Machine-learning estimates, not calculations

Within ML-predicted r²SCAN+rVV10, Cmcm TaB(010) on R-3m CdCl2(0001) (remark: this method failed a lab check: work of separation) is found to have a work of separation of 1.54 J/m².
a ZrRu(110) [Pm-3m]/Ni3N(0001) [P6_322] junction was studied in ML-predicted r²SCAN+rVV10, where its work of separation equals 4.61 J/m².
Pm-3m NbIr3(110) on P6/mmm YSi2(10-10) was studied in ML-predicted r²SCAN+rVV10, where its work of separation equals 4.82 J/m².
Within ML-predicted r²SCAN+rVV10, a GdScO3(001) [Pnma]/Sb2S3(100) [Pnma] junction is found to have a work of separation of 0.6 J/m².
P-3m1 Sc2C(01-11) on P63/mmc NiSb(10-10) was studied in ML-predicted r²SCAN+rVV10, where its work of separation equals 2.16 J/m².
Within ML-predicted r²SCAN+rVV10, a FePt(101) [P4/mmm]/ThNi2(10-10) [P6/mmm] junction is found to have a work of separation of 3.77 J/m².
P213 PdGa(111) on I41/amd LuPO4(100) was studied in ML-predicted r²SCAN+rVV10 (remark: this method failed a lab check: work of separation), where its work of separation equals 0.65 J/m².
Within ML-predicted r²SCAN+rVV10, a V2AlC(0001) [P6_3/mmc]/Pm(0001) [P6_3/mmc] junction is found to have a work of separation of 3.34 J/m².